Estimates for ideal, clean interfaces

## film of anti-ThCr2Si2-type La2BiO2 (103) on bcc Ta (110)
estimated r2SCAN+rVV10 results
work of separation W_sep: 2.22 J m-2

## P212121 BaSiO3(001) on Pnma CuSbS2(001)
estimated r2SCAN+rVV10 results
work of separation W_sep: 0.4 J m-2

## film of orthorhombic VB (111) on orthorhombic YSi (001)
estimated r2SCAN+rVV10 results
work of separation W_sep: 2.59 J m-2

## film of hexagonal Ru2B3 (10-11) on hcp Er (10-10)
estimated r2SCAN+rVV10 results
work of separation W_sep: 4.19 J m-2